Machine-learning estimates, not calculations

diamond, Ni_i defect paired with a single N atom replacing C at nearest-neighbour distance
functional: ML-estimated HSE06
binding energy with pair and constituents neutral: 2.05 eV

BN (F-43m), silicon in place of one boron atom next to tin substituting for boron
functional: estimated HSE06
reaction energy gain for Si_B(+1) + Sn_B(-1) → Si_B–Sn_B(0): 1.11 eV

Hf0.5Zr0.5O2 in hafnia's polar orthorhombic form, with Hf and Zr in alternate (001) planes, P on Zr's site next to W on Zr's site
functional: estimated HSE06
binding energy (positive if they attract) (P_Zr(+1) + W_Zr(+1) → P_Zr–W_Zr(+2)): 0.34 eV

alpha-SnO (P4/nmm), Be on the Sn site next to a Fe atom occupying a Sn site
functional: estimated HSE06
binding energy of the complex formed via Be_Sn(-1) + Fe_Sn(0) → Be_Sn–Fe_Sn(-1): 0.35 eV

α-quartz SiO2, one C atom in an interstitial position adjacent to Te occupying one O site
functional: ML-estimated HSE06
binding energy (attraction positive) for Te_O(0) + C_i(-1) → Te_O–C_i(-1): 1.6 eV

bixbyite In2O3, complex of B on the In site and a C atom occupying an O site
functional: estimated HSE06
energy released by the reaction B_In(0) + C_O(+2) → B_In–C_O(+2): 2.04 eV

crystalline InGaZnO4, with Ga and Zn ordered in rows, vacancy left by a missing Ga atom next to the V_Zn defect
functional: ML-estimated HSE06
neutral-state association energy: 1.2 eV

zinc-blende GaP (F-43m), nearest-neighbour configuration of the Zr_Ga substitutional defect and S on the P sublattice
functional: ML-estimated HSE06
binding energy for E_F pinned at the conduction band's bottom: 0.89 eV

zinc-blende InP (F-43m), Ga on P's site next to N on P's site
functional: surrogate HSE06
binding energy, neutral complex from neutral partners: 0.38 eV

Si, Si interstitial adjacent to an interstitial vanadium atom
functional: surrogate HSE06
E$_b$ (neutral pair from neutral constituents, positive means attraction): 2.46 eV

θ-Al2O3, complex of substitutional S on the O sublattice and Zn substituting for Al
functional: estimated HSE06
pair binding energy for a Fermi level at the valence band's top: 2.54 eV

diamond-cubic Ge (Fd-3m), Ga on Ge's site next to interstitial O
functional: ML-predicted HSE06
binding energy (positive if they attract) (between neutral defects): 0.12 eV

3C-SiC (F-43m), single S atom replacing C next to the O-on-C substitution
functional: surrogate HSE06
binding energy (positive if they attract) (O_C(+2) + S_C(+2) → O_C–S_C(+4)): -1.75 eV

wurtzite ZnO (P63mc), nearest-neighbour pair of the Lu_Zn substitutional defect and Ta substituting for Zn
functional: ML-estimated HSE06
energy lowering upon pairing, Lu_Zn(+1) + Ta_Zn(+2) → Lu_Zn–Ta_Zn(+3): -0.81 eV

cubic Y2O3, extra, interstitial Mn atom beside Li substituting for Y
functional: ML-estimated HSE06
binding energy (positive if they attract) (Li_Y(-2) + Mn_i(+2) → Li_Y–Mn_i(0)): 2.29 eV

wurtzite GaN, complex of substitutional Be on the Ga sublattice and a K interstitial
functional: ML-HSE06
stabilization energy of the pair in Be_Ga(-1) + K_i(+1) → Be_Ga–K_i(0): 0.9 eV

HfO2 (hafnium oxide) (Pca21), complex of the vanadium interstitial and a Lu substitutional on Hf
functional: ML-estimated HSE06
association energy for (Lu(Hf)–vanadium(i))[2+] from Lu(Hf)[-] + vanadium(i)[3+] (isolated defects minus complex): 0.74 eV

anatase TiO2 (I41/amd), La substituting for Ti next to Sb substituting for Ti
functional: ML-HSE06
equilibrium binding energy at mid-gap: 0.05 eV

2H-WSe2, Al_W-Ba_W complex
functional: surrogate HSE06
complex binding energy, Al_W(-2) + Ba_W(-1) → Al_W–Ba_W(-3): 0.76 eV

hafnon, HfSiO4, vacancy of Si next to interstitial Cu
functional: surrogate HSE06
binding energy of the complex formed via v_Si(-1) + Cu_i(+1) → v_Si–Cu_i(0): 3.97 eV

beta-Ga2O3, first-neighbour pair formed by the Ga vacancy and one Li atom in place of a host Ga atom
functional: surrogate HSE06
energy released by the reaction Li_Ga(-2) + v_Ga(-2) → Li_Ga–v_Ga(-4): -0.81 eV

tetragonal GeO2, nearest-neighbour pair of Na on the Ge sublattice and Cu at an interstitial site
functional: surrogate HSE06
equilibrium binding energy at the conduction band's bottom: 1.86 eV

CuAu-I ordered InGaAs2 (P-4m2), complex of one Ag atom in place of a host In atom and one Mg atom in place of a host Ga atom at nearest-neighbour separation, an ordered alloy
functional: ML-predicted HSE06
pair binding energy (Ag_In(0) + Mg_Ga(-1) + h⁺ → Ag_In–Mg_Ga(0)): 0.16 eV

fluorite CaF2, substitutional Y on the Ca site immediately neighbouring one H atom in an interstitial position
functional: estimated HSE06
binding energy, neutral complex from neutral partners: 4.22 eV